The (20-21) surface of TaNa2 (P6/mmm) was studied in ML-r²SCAN, where its vacuum work function equals 2.7 eV. Within an ML model of a dielectric-dependent hybrid + SOC, a β-In0.25Ga1.75O3/β-AlGaO3 heterostructure, pseudomorphic on β-In0.25Ga1.75O3(010) (remark: this method failed a lab check) is found to have a conduction band offset E_c(second layer) − E_c(first layer) of 1.2 eV. rhombohedral Bi10Se3 (R-3m) was studied in ML-HSE06+D3, where its formation energy from the elements equals -0.1 eV per atom. Lu6Mn3Fe12Si14 (R3m) was studied in ML-r²SCAN, where its compression modulus equals 121 GPa. orthorhombic BaPa2O6 (Pnma) was studied in ML-r²SCAN (remark: without LO-TO splitting), where its highest Γ-point phonon frequency equals 740 cm^-1. a-Ge0.39Te0.11Se0.5 was studied in ML-r²SCAN+rVV10 (remark: a learned potential made the glass), where its dens. equals 4.6 g/cm^3. Within an ML model of a learned potential, amorphous Al56Si44 oxynitride with 35% N is found to have a dens. of 2.8 g/cm^3. hexagonal BN(0001) on an InGaN2(110) [wurtzite (10-10)] substrate was studied in ML-r²SCAN+rVV10 (remark: this method failed a lab check), where its work of separation W_sep equals 0.5 J/m2. Within ML-HSE06, triclinic BaCrHfO6(112) surface (P-1) (from the bulk band edges) is found to have an ionization energy of 8.0 eV. SnMoO5 (C2/c) was studied in ML-r²SCAN+rVV10, where its compression modulus equals 50 GPa. Within ML-r²SCAN, orthorhombic CuZrTaSe5 (Cmc21) is found to have an estimated band gap E_g of 0.1 eV. Within ML-r²SCAN, a-Si0.49Pb0.4Al0.11O1.545 (remark: a learned potential made the glass) is found to have a static relative permittivity ε_r of 10. monoclinic Al2SiTe (C2/m) was studied in ML-r²SCAN, where its electronic dielectric permittivity ε_el (r2SCAN meta-GGA) equals 9. Within ML-r²SCAN+rVV10, a-Te0.69Zr0.31O2 (remark: a learned potential made the glass) is found to have a dens. of 5.3 g/cm^3. Within ML-r²SCAN, the Ti3Ga/BeTe(110) metal-semiconductor junction is found to have a specific interface energy γ_i of 0.5 J/m2. Within ML-r²SCAN, tetragonal Y3Ti2Si2Sb (P4/nmm) is found to have a shear elastic modulus of 54 GPa.